Crystal & Theory & ρ [g/cc] \\
\hline
a-Ge–Te–Se (40 at.% Ge, 18 at.% Te and 42 at.% Se) & an ML model of a learned potential & 4.7 \\